- 1L MoS$_2$ contacted by PtTe$_2$: ML-r2SCAN+rVV10 with HSE06 band edges (remark: this method failed a lab check) electron injection barrier 0.35 eV